Compound & Space group & Functional & Bulk modulus divided by modulus of rigidity \\
\hline
MgTaB$_{4}$ & P2/c & ML-r²SCAN & 1.220 \\
V$_{5}$W$_{2}$Ti$_{5}$ & C2/m & ML-r²SCAN & 2.74 \\
La$_{5}$Au$_{2}$ & C2/c & ML-r²SCAN & 3.18 \\
CaAl$_{2}$Zn$_{3}$Cu$_{2}$ & P4$_{3}$32 & ML-r²SCAN & 1.70 \\
ScHfTaO$_{6}$ & P4$_{2}$nm & ML-r²SCAN & 2.04 \\
Y$_{7}$NiIr$_{8}$Pt & P$\bar{6}$2m & ML-r²SCAN & 2.89 \\
YMgP & P$\bar{6}$m2 & ML-r²SCAN & 1.46 \\
Ti$_{3}$FeCo$_{8}$ & R3m & ML-r²SCAN & 2.26 \\
Ba$_{2}$AlSnAs & P2$_{1}$/m & ML-r2SCAN+rVV10 & 1.95 \\
Ni2HgSe2O & I4/m & ML-r2SCAN+rVV10 & 3.92 \\
Ca$_{2}$MnHfO$_{6}$ & P2$_{1}$/c & ML-r2SCAN+U & 1.73 \\
Sr$_{2}$CoPoO$_{6}$ & P4/mmm & ML-r2SCAN+U & 1.78 \\
Ag$_{2}$CdSiTe$_{2}$S$_{2}$ & C2 & ML-r2SCAN+rVV10 & 3.29 \\
Ag3Sc2 & R-3m & ML-r²SCAN & 3.25 \\
CaRhIrSn & F$\bar{4}$3m & ML-r²SCAN & 2.82 \\
Ni$_{7}$VO$_{16}$ & Cm & ML-r2SCAN+U & 1.82 \\